formula  space group  case  method  result
MgHg2ZnSe4  I-42m  -  ML-HSEsol  formation energy per atom -0.70 eV per atom
Sc  P63/mmc  dilute Cu solute  ML-r²SCAN  impurity solution energy relative to its pure element 0.23 eV